formula; symmetry; case; theory; remark; result
a-SiO2/a-HfO2 interface with La–Al oxide interlayer (cation ratio 75:25); -; -; ML-r²SCAN; "a learned potential made the glass; this method failed a lab check; the HfO2 is largely crystalline"; threshold-voltage change (ΔVTH) -0.507 V
InGeSe3; P-31m; interstitial H; an ML model of the study of a defect (r²SCAN+rVV10, against HSE06's band edges); further charges may be stable; energy of formation of the defect with the Fermi energy at the gap centre, in the growth limit that favours it 1.09 eV
V2C; R-3m; -; ML-r²SCAN; -; room-temperature resistivity 24.9 μΩ cm
Cs3YAc2O6; C2/m; -; ML-r²SCAN; -; predicted band gap 2.98 eV
LiCuO; I4/mmm; N_O defect; ML-r²SCAN with HSE06 band edges; further charges may be stable; (+/0) charge transition level above the VBM 0.02 eV
Cs4Li3TaAs4; Cmmm; -; ML-r²SCAN; -; static dielectric constant ε0 10.7
LiHf2(PO4)3; R-3c; neutral V_O defect, O-rich conditions; ML-r²SCAN; -; formation energy 5.03 eV
LaScO3/CaZr0.25Sn0.75O3 on BiGa0.75Sc0.25O3(001); -; -; an ML model of a dielectric-dependent hybrid with spin–orbit coupling; this method failed a lab check; barrier height for holes going from LaScO3 to CaZr0.25Sn0.75O3 0.83 eV
Td-WTe2/1L PtTe2; -; -; ML-r²SCAN+rVV10; -; rigid work of separation 0.27 J/m^2
CdS/MgS interface grown on GaAs0.34P0.66(110); -; -; ML-HSE06 with spin–orbit coupling; this method failed a lab check; barrier height for electrons going from CdS to MgS 1.35 eV
non-crystalline (Y2O3)0.63(Ga2O3)0.37; -; -; ML-r²SCAN+rVV10; a learned potential made the glass; density ρ 5.16 g/cc
ZrO2-terminated cubic perovskite-type BaZrO3 (001) with a Ru (0001) overlayer; -; -; ML-r²SCAN+rVV10; this method failed a lab check; interfacial cleavage energy 1.43 J/m^2
Mg2CoSeS2; Cmc2_1; S_Se defect, at the chemical potential limit most favorable to the defect; ML-r²SCAN with HSE06 band edges; further charges may be stable; defect formation energy E^f for a mid-gap Fermi level 0.02 eV
C32H36Ga2Cl2CrN2S2; P-1; -; ML-r²SCAN+rVV10; -; hole effective mass mp* 33 mₑ
film of Ti2N on 3C-SiC (001); -; -; ML-r²SCAN with HSE06 band edges; this method failed a lab check; φBn 0.37 eV
YSiTe3; P-31m; -; ML-r²SCAN; -; r2SCAN electronic dielectric constant 7.89
PbPdNpO6; P-31c; -; ML-r²SCAN; -; shear modulus G 35.0 GPa
cubic CsH (100) on a cubic MnSe (100) substrate; -; -; ML-r²SCAN+rVV10; this method failed a lab check; work of separation (WoS) 0.58 J/m^2
YAlO3; R-3c; (01-12) face; ML-RPBE; -; nitrogen adsorption energy calculated with the RPBE functional 2.04 eV
C10H10F2Cl6B2Sn; P2_1/c; -; ML-HSE06; -; predicted band gap 4.28 eV
Ba6AuAs2N; P21/c; (001) surface; ML-r²SCAN+rVV10; -; work function φ 2.28 eV
amorphous Te38Si32Hf30 oxide; -; -; ML-r²SCAN+rVV10; a learned potential made the glass; density ρ 5.41 g/cc
Sr5LiEuSiCl9; P-1; -; ML-HSE06; -; predicted band gap 1.69 eV
SrBrF5; P-1; (0 0 1) face; ML-r²SCAN; -; specific surface energy 0.17 J/m^2